amorphous germanium-arsenic-tellurium-selenium (19 at.% Ge, 16 at.% As, 46 at.% Te and 19 at.% Se) / an ML model of a learned potential / mass density: 4.94 g/cc
Ti2In5 contact on GaN (000-1) / ML-r2SCAN meta-GGA / interfacial energy γ: 0.72 J/m²